- Zn3O2S (space group P3): ML-r2SCAN+rVV10 and r2SCAN magnitude of the hydrostatic piezoelectric strain constant 0.56 pC/N
- Y2Mn2O5 (space group Ima2): ML-r2SCAN+U shifted to the HSE06 gap long-wavelength refractive index 1.98
- rhombohedral TlErS2(0001) on an orthorhombic SrHfO3(001) substrate: ML-r2SCAN+rVV10 potential step due to the interface dipole -0.18 eV
- Y2CdTi (space group Pmn2_1): ML-r2SCAN DOS(EF) 0.577 per eV per atom
- K2MgSiSe4 (space group I-42m): ML-r2SCAN+rVV10 predicted band-gap deformation potential dE_g/d ln V -0.50 eV
- TiZrCAs (space group P6_3mc): ML-r2SCAN ρ × λ (worst axis) 20.4 ×10⁻¹⁶ Ω m²
- SrAg4Zn2 (space group I4/mmm): ML-r2SCAN reflectance at the dip 67.4 %
- SrZnZr (space group P6_3/mmc): ML-r2SCAN imaginary part of the dielectric function at 633 nm 17.8